Machine-learning estimates for known or invented materials (not first-principles results):

amorphous SiO2/HfO2 with an oxide layer of Ta, at 10.9×10¹⁴ cations/cm² by ML-r2SCAN meta-GGA (remark: a learned potential made the glass; this method failed a lab check; the HfO2 is largely crystalline) → threshold voltage shift -0.220 V
a-SiO₂/a-HfO₂ interface with Ce–Dy oxide interlayer (cation ratio 75:25) by ML-r2SCAN meta-GGA (remark: a learned potential made the glass; this method failed a lab check; the HfO2 is largely crystalline) → threshold voltage shift -0.458 V